compound & space group & case & method & defect formation energy [eV] \\
\hline
HoRuAsO & P4/nmm & neutral O vacancy defect, O-rich & ML-DFT-r2SCAN & 6.14 \\
CaMg$_{2}$GaSi$_{3}$Mo & R$\bar{3}$m & neutral Ca vacancy defect, Ca-rich & ML-DFT-r2SCAN & 2.94 \\
ZrBi$_{2}$Te$_{2}$WO$_{12}$ & C2 & neutral O vacancy defect, O-rich & ML-DFT-r2SCAN & 3.29 \\
CeGd$_{7}$Ge$_{21}$Pt$_{8}$ & P6$_{3}$mc & neutral Ge vacancy defect, Ge-rich & ML-DFT-r2SCAN & 0.75 \\